Machine-learning estimates, not calculations

zinc-blende GaAs [F-43m], Cu substituting for Ga paired with substitutional Mn on the Ga sublattice by surrogate HSE06 => binding energy evaluated at the conduction band's bottom -0.53 eV
wurtzite AlN, Mg substituting for Al next to the Na_Al substitutional defect by ML-estimated HSE06 (remark: shallow levels aren't counted) => transition level above valence band (-2/-3) 2.58 eV
SiC [P63mc], vacancy-mediated Hf diffusion, 4H, on C's site, paired with a vacancy of C, charge -2 by estimated r2SCAN => rate-limiting migration barrier 4.72 eV
BeO [P63mc], interstitial Pd atom in the 0 charge state, wurtzite by ML-estimated r2SCAN => migration barrier 0.72 eV
diamond cubic Si [Fd-3m], complex of a Bi_Si substitution and a copper atom at an interstitial site by surrogate HSE06 => energy lowering upon pairing, Bi_Si(+1) + Cu_i(+1) → Bi_Si–Cu_i(+2) -0.39 eV
wurtzite GaN [P63mc], W in place of one Ga atom next to a Ga atom at an interstitial site by estimated HSE06 => binding energy (Fermi level at the conduction band's bottom) 2.19 eV
zircon, ZrSiO4, Cl_O-Mo_Zr pair by surrogate HSE06 (remark: shallow levels aren't counted) => 0/-1 ionization level above the VBM 5.64 eV
C [Fd-3m], Sn on the C sublattice in the first coordination shell of one Pd atom in place of a host C atom by surrogate HSE06 => binding energy (positive if they attract) (Fermi level at mid-gap) 0.82 eV
polar orthorhombic HfO2, complex of a boron atom occupying a hafnium site and an extra, interstitial sodium atom by ML-estimated HSE06 (remark: shallow levels aren't counted) => energy of the +1/0 transition above the valence band top 0.91 eV
ZrO2, mobile interstitial Ta carrying total charge +2, tetragonal by ML-predicted r2SCAN => long-range migration barrier 2.2 eV
Hf0.5Zr0.5O2 in hafnia's polar orthorhombic form, with Hf and Zr in alternate (001) planes, Sr on the Zr sublattice and Be on the Hf sublattice on neighbouring sites by estimated HSE06 => defect-pair binding energy for Be_Hf(0) + Sr_Zr(-2) → Be_Hf–Sr_Zr(-2) 1.68 eV
θ-Al2O3, C_O-Cl_i complex by estimated HSE06 => binding energy associated with C_O(+1) + Cl_i(+1) → C_O–Cl_i(+2) 2.62 eV